Machine-learning estimates for possibly hypothetical materials:

Nb3Tc2 in P4/mbm
functional: ML-r2SCAN meta-GGA
resistivity times mean free path along best axis: 11.6 ×10⁻¹⁶ Ω m²

Nb5P3Sb2Ti6 in P3m1
functional: ML-r2SCAN meta-GGA
resistivity times mean free path along best axis: 21.5 ×10⁻¹⁶ Ω m²

Hf2PdSc in Cmcm
functional: ML-r2SCAN meta-GGA
resistivity times mean free path along best axis: 13.6 ×10⁻¹⁶ Ω m²

AlGa8MnTl4W5 in P-4m2
functional: ML-r2SCAN meta-GGA
resistivity times mean free path along best axis: 22.8 ×10⁻¹⁶ Ω m²

MgOsSn2 in Cmcm
functional: ML-r2SCAN meta-GGA
resistivity times mean free path along best axis: 24.3 ×10⁻¹⁶ Ω m²

Lu2Ru3Sc2 in C2/m
functional: ML-r2SCAN meta-GGA
resistivity times mean free path along best axis: 17.7 ×10⁻¹⁶ Ω m²

Ga2Mg3RhY3 in I4mm
functional: ML-r2SCAN meta-GGA
resistivity times mean free path along best axis: 14.6 ×10⁻¹⁶ Ω m²

InAs3 in Pmm2
functional: ML-r2SCAN meta-GGA
resistivity times mean free path along best axis: 21.9 ×10⁻¹⁶ Ω m²

ScMoO2 in R3m
functional: ML-r2SCAN meta-GGA
resistivity times mean free path along best axis: 14.3 ×10⁻¹⁶ Ω m²

La8Nb7Hg4GeSb2 in I-4
functional: ML-r2SCAN meta-GGA
resistivity times mean free path along best axis: 31.1 ×10⁻¹⁶ Ω m²

Mo5Te4 in I4/m
functional: ML-r2SCAN meta-GGA
resistivity times mean free path along best axis: 18.4 ×10⁻¹⁶ Ω m²

Cu3Fe3S8 in R-3m
functional: ML-r2SCAN meta-GGA
resistivity times mean free path along best axis: 26.8 ×10⁻¹⁶ Ω m²